Estimates for ideal, clean interfaces

We ran ML-estimated r²SCAN+rVV10 on Cs<sub>2</sub>O(0001)/Ta<sub>2</sub>O<sub>5</sub>(111) and found that its work of separation (WoS) is 0.57 J/m².
When K(100)/ZrTe(11-20) is calculated with ML-estimated r²SCAN+rVV10, the work of separation (WoS) is 0.61 J/m².
When Ga(010) in contact with ZrC(110) (rock salt structure) is calculated with ML-estimated r²SCAN+rVV10 (remark: this method has passed no lab check, and failed one on pairs that react), the interfacial cleavage energy is 3.39 J/m².
We ran ML-estimated r²SCAN+rVV10 on TiAl(101) in contact with TaC(001) (rock salt structure) (remark: this method has passed no lab check, and failed one on pairs that react) and found that its interfacial cleavage energy is 2.73 J/m².
When Gd<sub>2</sub>BiO<sub>2</sub>(001)/PtGeSe(100) is calculated with ML-estimated r²SCAN+rVV10 (remark: this method failed a lab check: work of separation), the work of separation (WoS) is 2.6 J/m².
When Ba<sub>2</sub>ZrO<sub>4</sub>(001)/ZnIn<sub>2</sub>Te<sub>4</sub>(100) is calculated with ML-estimated r²SCAN+rVV10, the work of separation (WoS) is 0.34 J/m².
We ran ML-estimated r²SCAN+rVV10 on P-3m1 TiS2(0001) on R-3m NaYS2(10-11) and found that its work of separation (WoS) is 0.29 J/m².
We ran ML-estimated r²SCAN+rVV10 on HoTl(111)/Ti<sub>2</sub>GaN(0001) and found that its work of separation (WoS) is 3.02 J/m².
When TbNiSb(110)/KBiS<sub>2</sub>(10-14) is calculated with ML-estimated r²SCAN+rVV10, the work of separation (WoS) is 1.07 J/m².
We ran ML-estimated r²SCAN+rVV10 on ThSe(100)/VFeSb(100) (remark: this method failed a lab check: work of separation) and found that its work of separation (WoS) is 2.55 J/m².
When Pm-3m HfRu(111) on P63/mmc Zn(10-10) is calculated with ML-estimated r²SCAN+rVV10, the work of separation (WoS) is 3.68 J/m².
When Mo<sub>2</sub>C(010)/BiGaO<sub>3</sub>(010) is calculated with ML-estimated r²SCAN+rVV10 (remark: this method failed a lab check: work of separation), the work of separation (WoS) is 1.8 J/m².